Estimates for ideal, clean interfaces

Within ML-predicted r2SCAN+rVV10, Hf₅Te₄(110) covered by LaRu₂(110) is found to have a work of interfacial separation of 2.62 J m⁻². Bi₄Se₃(0001) covered by Th(111) was studied in ML-predicted r2SCAN+rVV10, where its work of interfacial separation equals 2.11 J m⁻². Within ML-predicted r2SCAN+rVV10, P212121 ZnO2H2(001) on R-3m LiRhO2(0001) is found to have a work of interfacial separation of 1.06 J m⁻². Fm-3m Ar(110) on I-42m Cu2ZnGeS4(001) was studied in ML-predicted r2SCAN+rVV10, where its work of interfacial separation equals 0.15 J m⁻². Within ML-predicted r2SCAN+rVV10, CuInSe₂(103) covered by MoP(10-11) (remark: this method failed a lab check: work of separation) is found to have a work of interfacial separation of 1.69 J m⁻². Fd-3m CoCr2O4(111) on P2/c NiWO4(120) was studied in ML-predicted r2SCAN+rVV10, where its work of interfacial separation equals 1.37 J m⁻². SrS(100) covered by Hf₂Ge(101) was studied in ML-predicted r2SCAN+rVV10 (remark: this method failed a lab check: work of separation), where its work of interfacial separation equals 1.09 J m⁻². Within ML-predicted r2SCAN+rVV10, cubic GeTe(100) covered by HoTl(100) (remark: this method failed a lab check: work of separation) is found to have a work of interfacial separation of 2.09 J m⁻². Within ML-predicted r2SCAN+rVV10, Pd(100) covered by Ir(111) is found to have a work of interfacial separation of 4.27 J m⁻². Within ML-predicted r2SCAN+rVV10, LiBr(100) covered by MoSi₂(110) (remark: this method failed a lab check: work of separation) is found to have a work of interfacial separation of 0.61 J m⁻². Within ML-predicted r2SCAN+rVV10, F-43m BeS(111)B on P-3m1 CaZn2As2(0001) is found to have a work of interfacial separation of 1.04 J m⁻². P63/mcm Y5Si3(10-10) on Fm-3m TiN(100) was studied in ML-predicted r2SCAN+rVV10, where its work of interfacial separation equals 1.68 J m⁻². Within ML-predicted r2SCAN+rVV10, Ca₂Ge(011) covered by Ir₂Si(010) (remark: this method failed a lab check: work of separation) is found to have a work of interfacial separation of 2.4 J m⁻². La(111) on LaAlO3(10−14) (rhombohedral perovskite structure) was studied in ML-predicted r2SCAN+rVV10 (remark: this method failed a lab check: a work of adhesion's change between two substrates), where its work of separation (WoS) equals 1.96 J m⁻². Cu₂O(111) covered by Cs₂GeF₆(111) was studied in ML-predicted r2SCAN+rVV10, where its work of interfacial separation equals 0.24 J m⁻². Within ML-predicted r2SCAN+rVV10, Ag(100) covered by ScAl₃(111) is found to have a work of interfacial separation of 2.22 J m⁻².